A fitted model's guesses.

ZnO-SnO2 glass (molar ratio 63:37) by ML-r2SCAN+rVV10 (remark: a learned potential made the glass) -> E_form -1.65 eV per atom
amorphous Zn44Ge42As7Mg7 oxide by ML-r2SCAN+rVV10 (remark: a learned potential made the glass) -> E_form -1.76 eV per atom
amorphous Fe66P19Lu15 oxide by ML-r2SCAN+rVV10 (remark: a learned potential made the glass) -> E_form -2.52 eV per atom
amorphous Ge4Se96 by ML-r2SCAN+rVV10 (remark: a learned potential made the glass) -> E_form 0.06 eV per atom
B83N17 glass (at.%, ρ = 2.393 g/cm³) by ML-r2SCAN+rVV10 (remark: a learned potential made the glass) -> E_form -0.13 eV per atom
amorphous N67Ti33 by ML-r2SCAN (remark: a learned potential made the glass) -> E_form -1.30 eV per atom
amorphous Si41La38Hf21 oxide by ML-r2SCAN+rVV10 (remark: a learned potential made the glass) -> E_form -3.47 eV per atom
amorphous Ti56Al37Hf7 oxide by ML-r2SCAN+rVV10 (remark: a learned potential made the glass) -> E_form -3.31 eV per atom
WO3–La2O3 glass (76.5 mol% WO3, 23.5 mol% La2O3) by ML-r2SCAN+rVV10 (remark: a learned potential made the glass) -> E_form -2.79 eV per atom
Si0.44B0.29Al0.27O1.36N0.24 glass by ML-r2SCAN+rVV10 (remark: a learned potential made the glass) -> E_form -2.57 eV per atom
glassy aluminum lanthanum oxynitride (La/(Al+La) = 0.32, N/(N+O) = 0.16) by ML-r2SCAN+rVV10 (remark: a learned potential made the glass) -> E_form -3.06 eV per atom
Al0.73Hf0.27O0.8N0.56 glass by ML-r2SCAN+rVV10 (remark: a learned potential made the glass) -> E_form -2.52 eV per atom
amorphous Ge57Nb17Ti14As12 oxide by ML-r2SCAN+rVV10 (remark: a learned potential made the glass) -> E_form -2.11 eV per atom
Pb45C15N6H34 glass (at.%, ρ = 2.086 g/cm³) by ML-r2SCAN+rVV10 (remark: a learned potential made the glass) -> E_form -0.04 eV per atom
In2O3–CaO–SnO2–Y2O3 glass (33.1 mol% In2O3, 46.9 mol% CaO, 15.2 mol% SnO2, 4.8 mol% Y2O3) by ML-r2SCAN+rVV10 (remark: a learned potential made the glass) -> E_form -2.32 eV per atom
glassy Fe82Co11Mo7 (at.%) by ML-r2SCAN (remark: a learned potential made the glass) -> E_form 0.17 eV per atom
amorphous Ge21Te43O36 by ML-r2SCAN+rVV10 (remark: a learned potential made the glass) -> E_form -0.58 eV per atom
B2O3–SiO2–ZnO glass (30.7 mol% B2O3, 61.4 mol% SiO2, 7.8 mol% ZnO) by ML-r2SCAN+rVV10 (remark: a learned potential made the glass) -> E_form -2.71 eV per atom
Ge7Te35Se58 glass (at.%) by ML-r2SCAN+rVV10 (remark: a learned potential made the glass) -> E_form 0.03 eV per atom
W64N36 glass (at.%, ρ = 2.581 g/cm³) by ML-r2SCAN+rVV10 (remark: a learned potential made the glass) -> E_form 0.13 eV per atom
Hf0.9W0.1O1.58N0.35 glass by ML-r2SCAN+rVV10 (remark: a learned potential made the glass) -> E_form -3.18 eV per atom
SiO2–CaO glass (91 mol% SiO2, 9 mol% CaO) by ML-r2SCAN+rVV10 (remark: a learned potential made the glass) -> E_form -3.00 eV per atom
TeO2–Bi2O3 glass (91.3 mol% TeO2, 8.7 mol% Bi2O3) by ML-r2SCAN+rVV10 (remark: a learned potential made the glass) -> E_form -1.13 eV per atom
Al66N17H17 glass (at.%, ρ = 2.346 g/cm³) by ML-r2SCAN+rVV10 (remark: a learned potential made the glass) -> E_form -0.31 eV per atom
SnO2–In2O3–Ga2O3–SiO2 glass (65.4 mol% SnO2, 16.7 mol% In2O3, 6.8 mol% Ga2O3, 11.1 mol% SiO2) by ML-r2SCAN+rVV10 (remark: a learned potential made the glass) -> E_form -1.89 eV per atom
Al2O3–SiO2–Y2O3 glass (50 mol% Al2O3, 43.8 mol% SiO2, 6.2 mol% Y2O3) by ML-r2SCAN+rVV10 (remark: a learned potential made the glass) -> E_form -3.19 eV per atom
SiO1.71N0.19 glass by ML-r2SCAN+rVV10 (remark: a learned potential made the glass) -> E_form -2.73 eV per atom
Ge4Te46Se50 glass (at.%) by ML-r2SCAN+rVV10 (remark: a learned potential made the glass) -> E_form 0.08 eV per atom
La2O3-Bi2O3 glass (molar ratio 59:41) by ML-r2SCAN+rVV10 (remark: a learned potential made the glass) -> E_form -2.70 eV per atom
Zn3Sb62Se35 glass (at.%) by ML-r2SCAN+rVV10 (remark: a learned potential made the glass) -> E_form -0.06 eV per atom
B48C52 glass (at.%, ρ = 3.013 g/cm³) by ML-r2SCAN+rVV10 (remark: a learned potential made the glass) -> E_form 0.46 eV per atom
glassy Zr43Ni43Cu9W5 (at.%) by ML-r2SCAN (remark: a learned potential made the glass) -> E_form -0.21 eV per atom